Wherever a method is named below, the value is a machine-learned estimate of what it would give, not a calculation or measurement. Some random noise has been added.

Checked the estimated HSE06 complex binding energy for neutral pair from neutral constituents (> 0 is attractive) for a complex of an As-for-Be substitution and a Sr-for-Be substitution (AsBe–SrBe) in wurtzite BeO (P6₃mc) and got about 0.62 eV.
What does estimated HSE06 give for the binding energy of the complex for neutral pair from neutral constituents (positive if bound) of the Ni–Mg complex (Ni_{Ge}–Mg_{Ge}) in Ge? 1.17 eV.
For the binding energy (positive if they attract) (between neutral defects) of the Ta–vacancy pair (Ta_Si–V_Si) in diamond cubic Si (Fd-3m, No. 227), estimated HSE06 yields about 3.19 eV.
The entry for Pt3Sn(111)/fluorite-type calcium fluoride (111) with 7.9 atoms/nm² of Cl between film and substrate (remark: this method failed a lab check: a work of adhesion's change between two substrates) records the estimated r2SCAN+rVV10 work of separation as about 0.52 J/m^2.
Estimated HSE06 puts the binding energy (positive if they attract) (between neutral defects) for the Hf_i–Li_Ge pair in α-Ge at 2.02 eV.
In estimated HSE06, the binding energy (positive if they attract) (between neutral defects) associated with the strontium–scandium complex (Sr_Si–Sc_Ge) in zinc-blende Si0.5Ge0.5 (an ordered alloy) is 2.5 eV.
For C on a host lattice site at the HfGa3 (relaxed from COD 1522705)/silicon(110) interface (remark: an idealized interface), estimated r²SCAN gives the solute segregation energy (energy with the dopant at its preferred interface site less that with it in the semiconductor) as about -0.5 eV.
The binding energy (positive if they attract) (between neutral defects) that estimated HSE06 assigns to a complex of substitutional Si on the Ce site and W at an interstitial site in ceria (CeO2) (#225) is about 3.0 eV.
[estimated HSE06] The pairing energy (neutral defects, positive means attraction) for interstitial Cl next to interstitial Pt in MgO (Fm-3m) is about 5.0 eV.
Q: What is the estimated HSE06 binding energy E_b for neutral pair from neutral constituents (isolated defects minus complex) for the C–Ni complex (C_i–Ni_i) in B3 AlAs? A: 2.03 eV.
For reference, the estimated r2SCAN+rVV10 work of separation (relaxed, with the impurity staying on whichever surface gives the lower energy) for niobium(110) deposited over 4.3 atoms of Ti per square nanometre on tugarinovite-type molybdenum dioxide (010) (remark: this method has passed no lab check, and failed one on pairs that react) is 4.2 J/m^2.
In estimated r²SCAN, the relaxed work of adhesion associated with ruthenium aluminide (110) on orthorhombic perovskite-type strontium hafnate (001) with Al at a dose of 1.3e15 cm^-2 between them (remark: not checked against measurements) is about 1.5 J/m^2.
The short answer is that the estimated r²SCAN relaxed work of adhesion for a film of silver(111) on B-type pentoxide-type niobium pentoxide (111) with 7.9e14 atoms/cm² of F at the interface (remark: not checked against measurements) is 0.9 J/m^2.
Within estimated HSE06, the attachment energy (one extra neutral interstitial joining a neutral cluster, positive if bound) for a single Cl interstitial added to the vacancy-centred Se2V cluster in α-germanium comes to 2.8 eV.
For the complex formed when interstitial W joins the Zn2V cluster in diamond-cubic germanium, estimated HSE06 gives the incremental binding energy (separate cluster and interstitial minus the combined complex, all neutral) as 2.9 eV.
The entry for a substitutional Se impurity at the C site adjacent to a substitutional Bi impurity at the Si site in 4H-silicon carbide records the estimated HSE06 binding energy of the complex for neutral defects (positive if bound) as about 0.10 eV.
